These calculated values have been blurred a little, so none is exact.

If you need the migration energy along [0 1 0] for interstitial Cu (Cuᵢ) diffusion in YF₃ (Pnma, orthorhombic, singly positive), approximate HSE gives 0.63 eV.
Estimated migration energy along [0 1 0] for interstitial S (Sᵢ) diffusion in Al₂O₃ (C2/m, θ-phase, doubly negative) (approximate HSE): 2.1 eV.
Using approximate r²SCAN, we find that the energy barrier for three-dimensional migration for V(Zn)-mediated Ga(Zn) diffusion in ZnTe (singly negative) is about 1.56 eV.
Q: What is the approximate r²SCAN energy barrier for three-dimensional migration for interstitial W (Wᵢ) diffusion in TiO₂ (I4₁/amd, anatase, net charge +6) (remark: In r2SCAN a form with the displaced host atom further from the guest, or the host further rearranged, lies up to 0.5 eV below the lowest compact form)? A: 2.25 eV.
Within the approximate HSE approximation, the energy barrier for three-dimensional migration for interstitial Ru (Ruᵢ) diffusion in AlAs (net charge 0, unpaired electrons: 2) takes the value 1.6 eV.
For the energy barrier for three-dimensional migration of interstitial Al (Alᵢ) diffusion in Y₂O₃ (Ia3̄, bixbyite, singly positive), approximate r²SCAN yields about 0.87 eV.
For a system consisting of interstitial Pt (Ptᵢ) diffusion in CaF₂ (Fm3̄m, fluorite-type, doubly positive), the approximate HSE energy barrier for three-dimensional migration is 2.08 eV.
The value we adopt for the approximate HSE migration energy barrier Em parallel to the (0 0 1) plane of interstitial Ag (Agᵢ) diffusion in GaN (singly positive) is about 0.6 eV.
Estimated migration energy barrier Em parallel to the (0 0 1) plane for interstitial Pt (Ptᵢ) diffusion in YOF (R3̄m, rhombohedral, doubly positive) (remark: In r2SCAN the search met a form with two or more host atoms on other elements' sites, 2.5 eV under the path's top; The r2SCAN search in 96 sites also met a path whose top is at only about 2.0 eV) (approximate r²SCAN): 2.8 eV.
Checked the approximate HSE energy barrier for three-dimensional migration for interstitial Au (Auᵢ) diffusion in YF₃ (Pnma, orthorhombic, singly negative) and got 1.27 eV.
The value we adopt for the approximate HSE energy barrier for three-dimensional migration of interstitial Cu (Cuᵢ) diffusion in Sc₂O₃ (Ia3̄, bixbyite, singly positive) is about 0.24 eV.
Turning to interstitial P (Pᵢ) diffusion in Si₃N₄ (P6₃/m, β-phase, singly negative), the approximate r²SCAN migration energy along [0 0 1] amounts to about 0.80 eV.
The predicted migration energy along [0 1 0] for Mn migration by the interstitial mechanism in InGaZnO4 (P2/m, ordered crystalline, charge +3, unpaired electrons: 4) (remark: In r2SCAN a form with the displaced host atom further from the guest, or the host further rearranged, lies up to 0.1 eV below the lowest compact form), using approximate HSE, is about 1.0 eV.
The energy barrier for three-dimensional migration obtained with approximate HSE for V(Ga)-mediated Si(Ga) diffusion in GaP (doubly negative) is 2.3 eV.
The value we adopt for the approximate HSE energy barrier for three-dimensional migration of interstitial Ge (Geᵢ) diffusion in CaF₂ (Fm3̄m, fluorite-type, net charge 0) is 1.08 eV.
For interstitial Pd (Pdᵢ) diffusion in Si₃N₄ (P6₃/m, β-phase, net charge 0), we find the approximate r²SCAN migration energy along [0 0 1] to be 0.3 eV.
In this work, the migration energy along [0 1 0] for Ca migration by the interstitial mechanism in InGaZnO4 (P2/m, ordered crystalline, charge +2) at the approximate r²SCAN level is about 1.98 eV.
